Estimates for ideal, clean interfaces

surrogate r2SCAN+rVV10 gives CaTi2O4(010) with a Nb3B4(001) overlayer a work of separation per unit area of 3.88 J/m².
surrogate r2SCAN+rVV10 gives P21/m HfS3(001) on R-3m KDyS2(10-14) a work of separation per unit area of 0.34 J/m².
surrogate r2SCAN+rVV10 gives Li2PdO2(011) with a CoAl(111) overlayer (remark: this method failed a lab check: work of separation) a work of separation per unit area of 1.56 J/m².
surrogate r2SCAN+rVV10 gives orthorhombic SrZrO3(101) with a CoAl2O4(100) overlayer a work of separation per unit area of 2.5 J/m².
surrogate r2SCAN+rVV10 gives CoSn2(100) with a 1T'-MoTe2(001) overlayer a work of separation per unit area of 0.58 J/m².
surrogate r2SCAN+rVV10 predicts that Pnma IrSi(101) on P63/mmc Cr2AlC(0001) has a work of separation per unit area of 4.76 J/m².
surrogate r2SCAN+rVV10 predicts that Pm-3m TaIr3(111) on Fm-3m DyH2(111) has a work of separation per unit area of 3.16 J/m².
surrogate r2SCAN+rVV10 predicts that LaH2(111) with a PtSi(100) overlayer has a work of separation per unit area of 2.5 J/m².
surrogate r2SCAN+rVV10 predicts that Fm-3m PtSn2(110) on P21/m Bi2In4S9(001) (remark: this method failed a lab check: work of separation) has a work of separation per unit area of 0.68 J/m².
surrogate r2SCAN+rVV10 predicts that Sn(101) with a Ti3AlC(111) overlayer has a work of separation per unit area of 2.71 J/m².
surrogate r2SCAN+rVV10 gives Ca3VN3(010) with a B6As(10-11) overlayer a work of separation per unit area of 1.1 J/m².
surrogate r2SCAN+rVV10 gives Li2Se(111) with a Cu2ZnSiS4(010) overlayer a work of separation per unit area of 0.33 J/m².
surrogate r2SCAN+rVV10 predicts that the Mo-terminated Mo3Si(001)/Ta(110) interface (remark: this method has passed no lab check, and failed one on pairs that react) has an interface separation energy of 4.53 J/m².
surrogate r2SCAN+rVV10 gives Nd(0001) with a Ti5Te4(110) overlayer a work of separation per unit area of 1.51 J/m².
surrogate r2SCAN+rVV10 predicts that Pbcn V2C(110) on P2/c InTaO4(110) (remark: this method failed a lab check: work of separation) has a work of separation per unit area of 3.34 J/m².
surrogate r2SCAN+rVV10 predicts that RbAlF4(111) with a TiSi2(010) [Cmcm] overlayer (remark: this method failed a lab check: work of separation) has a work of separation per unit area of 0.99 J/m².